Machine-learning estimates, not calculations

Fm-3m cobalt disilicide (110) on a Fm-3m platinum (100) substrate was studied in ML-predicted r²SCAN+rVV10, where its work of separation equals 4.86 J/m2.